Calculated results with some random noise added

Q: What does approximate DFT-r2SCAN give for silicon-vacancy-assisted migration of silicon-site indium in diamond-cubic Si (q = -1) (remark: In r2SCAN, at the lowest form, the triplet lies only +0.02 eV from the closed shell before it relaxes, and it has a path only in the smaller cell)?
A: The migration barrier for 3D diffusion is 1.74 eV.

Task: estimate the approximate DFT-r2SCAN result for migration of the aluminum interstitial in zincblende ZnTe (q = +3) (remark: In r2SCAN a form with the displaced host atom further from the guest, or the host further rearranged, lies up to 0.5 eV below the lowest compact form).
Answer: migration barrier for 3D diffusion 0.89 eV

Q: What does approximate DFT-r2SCAN give for migration of the chlorine interstitial in 3C-SiC (q = +1)?
A: The migration barrier for 3D diffusion is 1.82 eV.

Q: What does approximate DFT-r2SCAN give for migration of the gold interstitial in orthorhombic Si2N2O (q = +1)?
A: The energy barrier for migration along [0 0 1] is 0.78 eV.

Task: estimate the approximate DFT-r2SCAN result for zirconium-vacancy-assisted migration of zirconium-site chromium in rocksalt ZrN (remark: The lowest form has the vacancy as far from the guest as the definition allows, so they may repel, and be kept together only by the definition).
Answer: migration barrier for 3D diffusion 3.36 eV

Q: What does approximate DFT-HSE06 give for oxygen-vacancy-assisted migration of oxygen-site sulfur in rutile GeO2 (q = 0)?
A: The migration barrier for 3D diffusion is 3.99 eV.

Task: estimate the approximate DFT-r2SCAN result for migration of the chromium interstitial in ordered zincblende SiGe (q = +1, unpaired electrons: 5).
Answer: migration barrier for 3D diffusion 0.83 eV